# Predictions of a model fitted to DFT

ML-r2SCAN+rVV10 run on P4/mbm YB4(100) on Fd-3m LaRu2(111) (remark: this method failed a lab check) finished: ideal work of separation = 3.50 J/m^2
ML-BEEF-vdW, on RPBE's structures run on (101) FeBa surface (space group P4/mmm) finished: H adsorption energy (BEEF-vdW) = -0.49 eV